Machine-learning estimates, not calculations

1. monoclinic hafnium(IV) oxide (P2$_1$/c), (Sn$_{Hf}$–Fe$_{i}$) defect complex: estimated HSE06 pairing energy for (Sn$_{Hf}$–Fe$_{i}$) (q = +4) from Sn$_{Hf}$ (q = 0) + Fe$_{i}$ (q = +4) (energy cost of separating the pair) 0.23 eV
2. 4H-carborundum, (Sn$_{C}$–H$_{i}$) defect complex: ML-HSE06 pairing energy for (Sn$_{C}$–H$_{i}$) (q = +2) from Sn$_{C}$ (q = +1) + H$_{i}$ (q = +1) (energy cost of separating the pair) 0.17 eV